Provenance: each value below was estimated by a machine-learned model emulating the named method, and none was calculated or measured. Some random noise has been added.

Q: What is the surrogate r2SCAN+rVV10 relaxed separation work for Ag(001) in contact with Mo2N(001) (anti-anatase structure) across an interface containing 4.2 atoms of O per square nanometre (remark: this method has passed no lab check, and failed one on pairs that react)? A: about 1.4 J/m².
Here the binding energy (neutral pair relative to its separate neutral parts, positive if bound) for one Se atom in place of a host Ge atom and Ru occupying one Si site on neighbouring sites in SiGe, ordered as zinc blende (the real alloy is random) is given by surrogate HSE06 as about 1.8 eV.
According to surrogate HSE06, the neutral-state binding energy for the vanadium adatom adjacent to B at a site normally held by Mo in monolayer MoSe2 equals about 4.4 eV.
When the W(110)/Fe2P-type Pd2Si(0001) interface after the addition of Zr at 0.64 monolayer coverage (remark: this method has passed no lab check, and failed one on pairs that react) is treated with surrogate r2SCAN+rVV10, the work of separation (relaxed, with the impurity staying on whichever surface gives the lower energy) is 4.0 J/m2.
For a system consisting of a complex of one Ni atom in place of a host Sc atom and Sb occupying one O site at nearest-neighbour separation in bixbyite Sc2O3, the surrogate HSE06 complex binding energy (sum of the two neutral formation energies minus that of the neutral pair) is 3.0 eV.
For the 1NN complex of the Si-on-O substitution with the Na interstitial in SrTiO3, surrogate HSE06 gives the defect-pair binding energy (all species neutral, positive for attraction) as 1.2 eV.
For the interface segregation energy (referenced to the dopant inside the semiconductor, negative if the best interface site attracts it) for an interface between Ta and Si(110) containing one O atom in an interstitial position (remark: an idealized interface), the surrogate r2SCAN value is -0.4 eV.
For the interface between In(101) and orthorhombic perovskite-type LaGaO3(120) containing F impurities at 1.4e15 cm⁻² (remark: this method failed a lab check: a work of adhesion's change between two substrates), we find the surrogate r2SCAN+rVV10 work of separation (relaxed, with the impurity staying on whichever surface gives the lower energy) to be 1.59 J/m².
The surrogate HSE06 prediction for the neutral-pair binding energy of La2O3 (P-3m1) containing substitutional Se on the O site and Te occupying one O site as nearest neighbours is -1.4 eV.
Method: surrogate HSE06; property: neutral binding energy (referenced to the two isolated neutral defects, positive if pairing is favoured); structure: Ge containing an extra Zr atom between lattice sites and the F-on-Ge substitution as nearest neighbours; value: about 2.18 eV.
Surrogate HSE06 puts the interstitial binding energy (relative to the existing neutral cluster and a distant neutral interstitial, positive if bound) for the Mn interstitial trapped by a vacant site bordered by one Zn in substitutional positions in silicon at 2.83 eV.
With surrogate r2SCAN, the segregation energy (negative when the best interface site is more stable than a site inside the semiconductor) for interstitial Na at the Si(001) face beneath a layer of HfGe (remark: an idealized interface) is about -2.55 eV.
We consider the nearest-neighbour pair of the H-on-As substitution and the O_As substitutional defect in BAs, for which the surrogate HSE06 binding energy (cost of moving the two defects far apart, all species neutral) is 2.1 eV.
